Estimates for ideal, clean interfaces

ML-r2SCAN+rVV10 run on Ta₄N₅(001) (I4/m)/Nb₂Se₃(10-1) (P2₁/m) finished: work per unit area to separate the interface into two free surfaces = 1.1 J/m^2
ML-r2SCAN+rVV10 run on Pt₃Sn(111)/diamond-structured C(001) interface (remark: this method failed its lab check) finished: reversible work per unit area to separate the interface into two free surfaces = 3.1 J/m^2
ML-r2SCAN+rVV10 run on Pm-3m ScPd3(100) on Cmme Pb2OClF(010) (remark: this method failed a lab check: work of separation) finished: work per unit area to separate the interface into two free surfaces = 0.9 J/m^2
ML-r2SCAN+rVV10 run on Mg(0001) (P6₃/mmc)/GaF₃(01-12) (R-3c) (remark: this method failed a lab check: work of separation) finished: work per unit area to separate the interface into two free surfaces = 1.8 J/m^2
ML-r2SCAN+rVV10 run on CrB₄(001) (Pnnm)/NbB₂(0001) (P6/mmm) finished: work per unit area to separate the interface into two free surfaces = 5.3 J/m^2
ML-r2SCAN+rVV10 run on HfMo₂(110) (Fd-3m)/W(110) (Im-3m) finished: work per unit area to separate the interface into two free surfaces = 5.4 J/m^2
ML-r2SCAN+rVV10 run on CoGe₂(111) (Cmce)/Cr₃C₂(100) (Pnma) finished: work per unit area to separate the interface into two free surfaces = 3.6 J/m^2
ML-r2SCAN+rVV10 run on AlB₂(10-12) (P6/mmm)/Sr(0001) (P6₃/mmc) finished: work per unit area to separate the interface into two free surfaces = 2.1 J/m^2
ML-r2SCAN+rVV10 run on ZrRu(100) (Pm-3m)/DyH₂(111) (Fm-3m) finished: work per unit area to separate the interface into two free surfaces = 3.1 J/m^2
ML-r2SCAN+rVV10 run on Pm-3m PaIr3(100) on P42/mnm RuO2(110) finished: work per unit area to separate the interface into two free surfaces = 3.5 J/m^2
ML-r2SCAN+rVV10 run on K₂Pt(111) (Fm-3m)/Li₂Te(111) (Fm-3m) finished: work per unit area to separate the interface into two free surfaces = 0.4 J/m^2
ML-r2SCAN+rVV10 run on R32 Ni3S2(10-11) on Fm-3m YSb(100) finished: work per unit area to separate the interface into two free surfaces = 1.1 J/m^2